None of the values below was calculated or measured; each is a machine-learned estimate of what the named method would yield. Some random noise has been added.

For the segregation energy (negative when the best interface site is more stable than a site inside the semiconductor) for C at a site normally held by Ge at the boundary between Ge(001) and a film of YSb (remark: an idealized interface), the surrogate r2SCAN value is -0.4 eV.
The predicted interfacial segregation energy (energy at the preferred interface site, taking the semiconductor interior as zero) for an interstitial W atom placed at the Er5Si3 (Mn5Si3 type)-on-Si(001) interface (remark: an idealized interface), using surrogate r2SCAN, is -2.40 eV.
The surrogate r2SCAN value of the segregation energy per atom (most stable interface position minus a position inside the semiconductor) for N on the Si sublattice where LaIr2 (relaxed from COD 2310884) meets SiGe(001) (remark: an idealized interface) is about -3.72 eV.
We consider one Hf atom in an interstitial position at the buried interface of Yb-covered Si(110) (remark: an idealized interface), for which the surrogate r2SCAN best-site segregation energy is -2.3 eV.
The surrogate r2SCAN value of the segregation energy (minimum dopant energy over interface sites minus its energy within the semiconductor) for the Zn_i defect where Hf2Pd (relaxed from COD 1522586) meets Si(001) (remark: an idealized interface) is about -2.3 eV.
Here the segregation energy (energy change on moving the dopant from inside the semiconductor to its most stable interface site) for amorphous Dy0.9Si0.1O1.55 on SiGe(001) with Li at an interstitial site at the interface (remark: an idealized interface; a learned potential made the glass) is given by surrogate r2SCAN as about -2.9 eV.
Estimated interfacial segregation energy for one vanadium atom in an interstitial position in the interfacial region of amorphous Al2Hf2O7/Si(001) (remark: an idealized interface; a learned potential made the glass) (surrogate r2SCAN): -0.5 eV.
